Estimated by a model fitted to DFT

surrogate HSE06 predicts that the Ti-on-Si substitution adjacent to Sc on the Si sublattice in β-Si3N4 has a binding energy of the pair in charge state -2 of -0.57 eV.

ML-predicted HSE06 predicts that the Nb-on-Al substitution as a nearest neighbour of Hf at a site normally held by Al in α-Al2O3 (R-3c) has a charge-neutral pair binding energy of 1.43 eV.

ML-HSE06 predicts that one Fe atom in an interstitial position paired with Re at a site normally held by Sn at nearest-neighbour distance in litharge-type SnO has a binding energy (attraction positive) for Re_Sn(+1) + Fe_i(+2) → Re_Sn–Fe_i(+3) of -0.06 eV.

ML-predicted HSE06 predicts that a complex of a single F atom replacing O and substitutional Zr on the In site at nearest-neighbour separation in InGaZnO4 (P2/m) (an ordered alloy) has a stabilization energy of the pair in F_O(+1) + Zr_In(+1) → F_O–Zr_In(+2) of -0.25 eV.

ML-predicted HSE06 gives the nearest-neighbour pair of In substituting for Hf and W at a site normally held by Si in hafnon (HfSiO4) a binding energy with pair and constituents neutral of 4.22 eV.

ML-HSE06 predicts that As on B's site next to interstitial O in cubic BAs (F-43m) has a binding energy (Fermi level at the conduction band's bottom) of 0.34 eV.

ML-HSE06 predicts that Al on Hf's site next to P on O's site in Hf0.5Zr0.5O2 in hafnia's polar orthorhombic form, with Hf and Zr in alternate (001) planes has a binding energy (positive if they attract) (Fermi level at mid-gap) of 1.37 eV.

surrogate HSE06 gives the F_S-N_i pair in 2H-MoS2 (P63/mmc) a complex binding energy, F_S(0) + N_i(-1) → F_S–N_i(-1) of 1.11 eV.